Task: estimate the ML-DFT-r2SCAN result for the (11-21) surface of Bi in P6/mmm.
Answer: surface energy γ 0.29 J/m^2

Task: estimate the ML-r2SCAN+rVV10 result for ordered Rb0.5K0.5Se0.5S0.5(11-22) surface in P3m1.
Answer: surface energy γ 0.32 J/m^2

Q: What does ML-DFT-r2SCAN give for Hf2TiPd4Sb4(211) surface in I-42m?
A: The surface energy γ is 1.37 J/m^2.

Q: What does ML-DFT-r2SCAN give for Mg13GeO12(10-14) surface in P6_3/mmc?
A: The surface energy γ is 1.35 J/m^2.

Q: What does ML-DFT-r2SCAN give for V4Tl2N(010) surface in Pbam?
A: The surface energy γ is 0.99 J/m^2.

Task: estimate the ML-DFT-r2SCAN result for La3Ga2Si2Pd2Au2(103) surface in Immm.
Answer: surface energy γ 1.05 J/m^2

Q: What does ML-r2SCAN+rVV10 give for the (2-1-11) surface of InAl2BS6 in P31?
A: The surface energy γ is 0.59 J/m^2.

Task: estimate the ML-DFT-r2SCAN result for Sr2PdGaN(210) surface in P2_1/m.
Answer: surface energy γ 0.66 J/m^2

Task: estimate the ML-r2SCAN+U result for the (11-1) surface of SrCaScF7 in P2/c.
Answer: surface energy γ 0.52 J/m^2

Task: estimate the ML-DFT-r2SCAN result for SrMgSbF(102) surface in P4/nmm.
Answer: surface energy γ 0.51 J/m^2

Task: estimate the ML-DFT-r2SCAN result for Ti2V3Ru(10-13) surface in P6_3/mmc.
Answer: surface energy γ 2.79 J/m^2

Q: What does ML-DFT-r2SCAN give for La2Th2O7(111) surface in Fd-3m?
A: The surface energy γ is 0.84 J/m^2.

Q: What does ML-DFT-r2SCAN give for AcNiZn2(100) surface in Pnma?
A: The surface energy γ is 1.06 J/m^2.

Q: What does ML-r2SCAN+rVV10 give for La21Ni3MoAs11(111) surface in P4/nmm?
A: The surface energy γ is 1.00 J/m^2.

Task: estimate the ML-r2SCAN+U+rVV10 result for the (101) surface of Pb5W5O14 in P1.
Answer: surface energy γ 1.00 J/m^2

Q: What does ML-DFT-r2SCAN give for Zr2Ni3MoRh3(01-3) surface in P-1?
A: The surface energy γ is 2.24 J/m^2.

Q: What does ML-r2SCAN+rVV10 give for the (102) surface of Rh5InGa4 in P4/mmm?
A: The surface energy γ is 1.75 J/m^2.

Task: estimate the ML-DFT-r2SCAN result for the (100) surface of Zr6Cu12Tc3Pt5 in C2/m.
Answer: surface energy γ 1.94 J/m^2

Q: What does ML-DFT-r2SCAN give for CsCdTiNbO6(100) surface in Pc?
A: The surface energy γ is 0.35 J/m^2.

Task: estimate the ML-DFT-r2SCAN result for NiGe3O7(-124) surface in P-1.
Answer: surface energy γ 1.17 J/m^2

Task: estimate the ML-DFT-r2SCAN result for the (010) surface of conichalcite (CaCu(AsO4)(OH)).
Answer: surface energy γ 0.82 J/m^2

Task: estimate the ML-DFT-r2SCAN result for the (010) surface of Mg6TaSb2Au3N12 in Pc.
Answer: surface energy γ 1.25 J/m^2

Q: What does ML-DFT-r2SCAN give for the (111) surface of CoNb in Cmmm?
A: The surface energy γ is 2.41 J/m^2.

Task: estimate the ML-DFT-r2SCAN result for Nd2TiBeO6(0001) surface in P312.
Answer: surface energy γ 1.21 J/m^2